# Approximate values from a learned model

- Mg3(PO4)2 (space group P21/c, No. 14): ML-r2SCAN+rVV10 electron band mass 0.49 m_e
- Li2SiGeSb2O10 (space group P-1): ML-r²SCAN ε∞ 3.31
- glassy Ge49As20Se31: ML-r2SCAN with HSE06's shift (remark: a learned potential made the glass; this method failed a lab check) estimated optical band gap (Tauc) 0.60 eV
- Sb(0001) bonded to Zr-ended orthorhombic perovskite-structured SrZrO3(010): ML-r2SCAN+rVV10 with HSE06 band edges electron barrier height 2.88 eV